ML estimates for real and hypothetical materials (not calculations)

With ML-r2SCAN, we obtain for La7Ni2Ag (space group P4/mbm) a minimum unscreened plasma frequency of 2.1 eV.

With ML-HSE06, we obtain for N on O's site in Sr3GeO (space group Pnma) (remark: further charges may be stable) a (0/-1) level's depth below the conduction band minimum of 0.7 eV.

With ML-r2SCAN, we obtain for YHf3Ru2 (space group Pmc21) a minimum unscreened plasma frequency of 2.1 eV.

With ML-r2SCAN, we obtain for ThCuSn4 (space group P4/mmm) an elastic tensor component C11 of 101 GPa.

Calculations on Sr3Ti2O7 (001)/SrMg (100) with ML-r2SCAN+rVV10 yield a shortest nearest-neighbor distance across the interface of 1.9 Å.

With ML-r2SCAN, we obtain for ZnSiBeTiN4 (space group Pc) a magnetic moment of 0.00 Bohr magnetons per atom.

Calculations on Ca4Mg2ScB3O12 (space group P-1) with ML-r2SCAN+U shifted to the HSE06 gap yield a predicted absorption onset energy minus bandgap of 0.24 eV.

Calculations on RbB2(001) surface (space group C2/m) with ML-r2SCAN+rVV10 yield a mean in-plane tensile surface stress of 0.3 N/m.